Estimates, from a fitted model

# ML-estimated bulk modulus [GPa]
ZrSiCo, 167
Sr2MgSi2Se7, 40.7
K2FeH2I5O, 13.5
P2WO8, 46.3
Cs8TiW6O24, 36.5
KNi2, 65
Na2SeBr6 (Fm-3m), 16.9
TbMn0.8Cr0.2O3, 174